Neural-network predictions.

La6SiN4 (Cmcm) by ML-DFT-r2SCAN -> formation energy per atom -1.3 eV/atom
P6/mmm ZrB2(10-11) on P-4m2 AlInP2(100) [zincblende (110)] by ML-r2SCAN+rVV10 with HSE06 band edges (remark: this method failed a lab check) -> electron barrier height 0.9 eV
Ca6CsKP2Si2 (P2/m, #10) by ML-DFT-r2SCAN -> estimated E_g 0.8 eV
Ca2O3Zn (C2/c, #15), (20-1) surface by an ML model of the study of adsorption in HSE06 (starting from r2SCAN+rVV10's structures) -> HSE06 adsorption energy of H 0.7 eV
YPr2O4Br (P21/c) by ML-r2SCAN+rVV10 -> elastic shear modulus 37 GPa
PbF2 (P42/mnm), (110) surface by ML-DFT-r2SCAN -> ionization potential 6.8 eV
Pd(111) on a Ca-terminated CaZrO3(010) substrate by ML-r2SCAN+rVV10 with HSE06 band edges -> electron barrier height 2.7 eV
Pbcn W2C(111) on I4/mmm KAgO(101) by ML-r2SCAN+rVV10 (remark: this method failed a lab check) -> ideal work of separation 2.6 J/m^2
AlO6VW (P42nm, #102) by ML-r2SCAN+U -> CBM effective mass 5 mₑ
B8CoFe3 (Pm, #6) by ML-DFT-PBEsol -> estimated E_g 0.0 eV
Ca3Al4ZnB12O28 (Iba2) by ML-DFT-HSE06 -> formation energy per atom -2.8 eV/atom
O3SZn4 (P-43m, #215), S-on-Zn antisite defect by ML-DFT-HSE06 (remark: further charges may be stable) -> (+1/0) level relative to the valence band maximum 1.0 eV
LaRbSe4Si (P21, #4), Al atom occupying a La lattice site by ML-r2SCAN+rVV10 with HSE06 band edges (remark: further charges may be stable) -> acceptor ionization energy (0/-1) 2.5 eV
AlCrOsTi (F-43m, #216) by ML-DFT-r2SCAN -> m_h* 0.4 mₑ
Li4Mo6S3Se6Sn (P1, #1) by ML-DFT-r2SCAN -> r2SCAN electronic dielectric constant 11
CrNb7O32Si8 (I-42m, #121) by ML-DFT-r2SCAN -> formation energy per atom -2.8 eV/atom